Surrogate-model predictions

GaAs, tin-rhenium pair (SnGa–ReGa) / ML-hybrid DFT (HSE06) (remark: shallow levels aren't counted) / E(0/+) - E_VBM 1.02 eV